Estimates, from a fitted model

For each compound: ML-estimated Debye temperature [K]; ML-estimated polycrystalline bulk modulus [gigapascals]; ML-estimated enthalpy of formation from the elements [eV/atom]; ML-estimated mean atomic volume [Å³]
BIrPt, 264 280 -0.21 12.28
Ag₂Se₂Zn₃ (R-3m, No. 166), 210 58 -0.40 19.88
As₆Ba₂CdMg₉Sb₂, 289 45 -0.81 25.7
Pd₂SiTi, 261 160 -0.75 14.40
Rh₁₇Te₁₅ (Pm-3m, No. 221), 251 120 -0.42 19.18
Nd₀.₉₈Sb₀.₇₆₉₅P₀.₀₄₀₅S₁.₂₁, 272 73 -1.71 24.7
CZn, 468 120 0.25 11.47
Ga₄Ni₂Tb₅, 268 74 -0.66 21.4
Al1.08Ti0.82Ta0.04C0.06 (P4/mmm), 547 110 -0.45 15.91
CRuSi, 611 260 -0.19 11.35
Bi₁.₉Ta₀.₁Pt₂O₇, 327 170 -1.02 12.83
ErInFe2, 275 90 -0.25 17.83
HfPtTi (Im-3m), 269 180 -0.85 17.67
Cr₀.₅Mo₀.₅ (Im-3m, No. 229), 509 200 0.01 13.66
Se₂TlY, 194 42 -1.53 28.5
Lu₀.₁Dy₀.₉Pd₃P, 243 140 -1.02 16.35
Zr2Si5Te3, 291 43 -0.61 22.1
Ag₀.₀₃₅Cu₀.₀₁₅ZrTe₃, 183 40 -0.84 29.0
AuLaSn₂, 207 76 -0.72 25.3
AsGeTe₃, 182 34 -0.09 29.3
LaSi₁₂V₄, 639 140 -0.41 14.51
CePdSi₅, 395 110 -0.52 17.76
CLaSi₂V₂, 495 140 -0.65 15.47
CuSe6, 169 18 -0.02 25.6
Ba₂As₀.₇₄Ce₁.₂₆Se₅, 202 42 -1.88 29.9
Cr₀.₂Al₀.₈, 539 110 -0.14 15.18
FeGa₈Y₂, 336 80 -0.46 18.01
NbZn (Pm-3m, No. 221), 382 140 -0.16 16.15
AlLaSc (I4/mmm, No. 139), 266 56 -0.39 26.1
Ce₂Ga₁₂V (P4/nbm, No. 125), 289 90 -0.39 18.88
ScSiTb, 350 75 -0.78 22.7
Ga₂₀Mo₄S, 283 90 -0.19 18.04